| Formula | Space group | Theory | Remark | Result |
|---|---|---|---|---|
| Au8W7Mo5O48 | P1 | ML-r2SCAN | - | estimated E_g 1.48 eV |
| WC-type MoP (10-10) grown on rhombohedral RbIO3 (11-20) | - | ML-r2SCAN+rVV10 | this method failed a lab check | interfacial work of separation 0.45 J m-2 |